A fitted model's guesses for real and hypothetical materials (not first-principles results):

1. TaMg$_2$ in P6$_3$/mmc, #194: ML-r2SCAN interband ε2 (1.5 eV) 30.0